Compound; Space group; Method; Remark; Result
Cu(OTf)2; P1̄; ML-r2SCAN+rVV10; without LO-TO splitting; highest optical phonon frequency at Γ 1322 1/cm
Al0.8125Ga0.1875As0.4375P0.5625/In0.0625Al0.9375As0.5625P0.4375 on In0.6875Ga0.3125P(001); -; ML-HSE06+SOC; this method failed a lab check; band offset CBM(In₀.₀₆₂₅Al₀.₉₃₇₅As₀.₅₆₂₅P₀.₄₃₇₅) − CBM(Al₀.₈₁₂₅Ga₀.₁₈₇₅As₀.₄₃₇₅P₀.₅₆₂₅) 0.03 eV
Ti₂MoN₄; Cmmm; ML-r2SCAN, quasi-harmonic to first order; -; average linear CTE at 300 K (r2SCAN) 7.6 ppm/K
In₀.₈₇₅Ga₀.₁₂₅As₀.₆₂₅P₀.₃₇₅/InₓGa₁₋ₓP (x = 0.3125) heterojunction, (001) orientation, at the in-plane lattice constant of GaAs₀.₆₈₇₅P₀.₃₁₂₅; -; ML-HSE06+SOC; this method failed a lab check; band offset CBM(In₀.₃₁₂₅Ga₀.₆₈₇₅P) − CBM(In₀.₈₇₅Ga₀.₁₂₅As₀.₆₂₅P₀.₃₇₅) 0.68 eV